Learned estimates of DFT results for real and hypothetical materials.

Calculations on a dilute V solute in Au (space group Fm-3m) with ML-r2SCAN meta-GGA yield a solution energy E$_{sol}$ (elemental solute reference) of -0.27 eV. Calculations on CaMg5Ta2O2N6 (space group Pc) with ML-r2SCAN meta-GGA yield a high-frequency dielectric constant ε$_∞$ (r2SCAN) of 6.10. Calculations on YAl(BO$_3$)$_2$ (space group R$\bar{3}$) with ML-r2SCAN meta-GGA yield a high-frequency dielectric constant ε$_∞$ (r2SCAN) of 3.16. With ML-r2SCAN meta-GGA, we obtain for Na$_2$H$_2$P$_2$N$_6$·2H$_2$O (space group P2$_1$/c) an estimated energy gap of 5.17 eV. Calculations on CdAlON (space group Pca2$_1$) (carriers: holes) with ML-HSE06 with spin-orbit coupling where it matters, averaged at 300 K, over all directions yield a direction-averaged hole mass from HSE06 of 1.50 m_0. Calculations on a neutral Sn vacancy in Mg3Sn2S7 (space group I4/mmm) (Sn-rich) with ML-r2SCAN meta-GGA yield an E$_{form}$ of 3.06 eV. Calculations on tetragonal InGaP$_2$(112) [zincblende (110)] with a SiO$_2$(101) (P4$_1$2$_1$2) overlayer with ML-r2SCAN+rVV10 (remark: this method failed a lab check) yield a work of separation W$_{sep}$ of 1.62 J m-2. Calculations on amorphous Ge$_{14}$As$_{32}$Te$_{54}$ (at.%) with ML-r2SCAN with HSE06's shift (remark: a learned potential made the glass; this method failed a lab check) yield an estimated band gap energy by the Tauc method of 0.69 eV.